Output of a DFT surrogate for known or invented materials (not calculations).

| Formula | Method | Remark | Density [g/cm³] |
|---|---|---|---|
| amorphous Si54Cu32Ca14 oxide | ML-r²SCAN+rVV10 | a learned potential made the glass | 3.13 |
| amorphous Fe45Hf40Ti15 oxide | ML-r²SCAN+rVV10 | a learned potential made the glass | 7.07 |
| amorphous Sc80Ti14P6 oxide | ML-r²SCAN+rVV10 | a learned potential made the glass | 3.78 |
| a-Ge-As-Se (34 at.% As and 31 at.% Se, balance Ge) | ML-r²SCAN+rVV10 | a learned potential made the glass | 4.78 |
| W-Ta metallic glass (18 at.% Ta, balance W) | ML-r2SCAN | a learned potential made the glass | 16.65 |
| Mg-Ca-Cu metallic glass (35 at.% Ca and 12 at.% Cu, balance Mg) | ML-r2SCAN | a learned potential made the glass | 2.28 |
| amorphous B30Si30Ca24Al16 oxide | ML-r²SCAN+rVV10 | a learned potential made the glass | 2.52 |
| a-Si-Sb-As-S (27 at.% Sb, 12 at.% As and 11 at.% S, balance Si) | ML-r²SCAN+rVV10 | a learned potential made the glass | 4.03 |
| Ta-Zr-P metallic glass (39 at.% Zr and 9 at.% P, balance Ta) | ML-r2SCAN | a learned potential made the glass | 11.20 |
| amorphous Hf-doped SiO2 (15 cation % Hf) | ML-r²SCAN+rVV10 | a learned potential made the glass | 3.07 |
| amorphous Fe79Si15Ga6 | ML-r2SCAN | a learned potential made the glass | 7.20 |
| amorphous aluminum zirconium silicon bismuth oxide (Zr/(Al+Zr+Si+Bi) = 0.2, Si/(Al+Zr+Si+Bi) = 0.19, Bi/(Al+Zr+Si+Bi) = 0.05) | ML-r²SCAN+rVV10 | a learned potential made the glass | 3.85 |
| amorphous tantalum zinc gallium oxide (Zn/(Ta+Zn+Ga) = 0.31, Ga/(Ta+Zn+Ga) = 0.15) | ML-r²SCAN+rVV10 | a learned potential made the glass | 7.00 |
| a-Sb-Hf-Se (29 at.% Hf and 18 at.% Se, balance Sb) | ML-r²SCAN+rVV10 | a learned potential made the glass | 8.25 |
| amorphous Co61B32Fe7 | ML-r2SCAN | a learned potential made the glass | 7.93 |
| amorphous La62Hf32Si6 oxide | ML-r²SCAN+rVV10 | a learned potential made the glass | 7.01 |
| amorphous Sn43Zn36Mg21 oxide | ML-r²SCAN+rVV10 | a learned potential made the glass | 5.77 |
| amorphous silicon tantalum aluminum oxide (Ta/(Si+Ta+Al) = 0.32, Al/(Si+Ta+Al) = 0.25) | ML-r²SCAN+rVV10 | a learned potential made the glass | 4.22 |
| amorphous Zn10Se90 | ML-r²SCAN+rVV10 | a learned potential made the glass | 4.32 |
| amorphous indium zinc silicon oxide (Zn/(In+Zn+Si) = 0.34, Si/(In+Zn+Si) = 0.22) | ML-r²SCAN+rVV10 | a learned potential made the glass | 5.48 |
| amorphous Ni92Hf8 oxide | ML-r²SCAN+rVV10 | a learned potential made the glass | 6.40 |
| amorphous bismuth zirconium niobium oxide (Bi0.77Zr0.17Nb0.06O1.645) | ML-r²SCAN+rVV10 | a learned potential made the glass | 7.74 |
| amorphous Si72B20P5Zr3 oxide | ML-r²SCAN+rVV10 | a learned potential made the glass | 2.23 |
| amorphous lanthanum aluminum zirconium oxide (Al/(La+Al+Zr) = 0.25, Zr/(La+Al+Zr) = 0.07) | ML-r²SCAN+rVV10 | a learned potential made the glass | 5.62 |